Properties predicted by machine learning for possibly hypothetical materials.

| Formula | Space group | System | Method | γ_surf [J m⁻²] |
|---|---|---|---|---|
| Mg2Fe3Si3N8 | P1 | (02-1) surface | ML-DFT (r2SCAN) | 1.80 |
| Ag₂AlF₆ | No. 14 | (113̄) facet | ML-r²SCAN+rVV10 | 0.47 |
| Ca₃Te₂Zr₅ | No. 166 | (101̄1) facet | ML-DFT (PBEsol) | 0.92 |
| Co₈Ti | No. 139 | (211) facet | ML-DFT (r2SCAN) | 2.57 |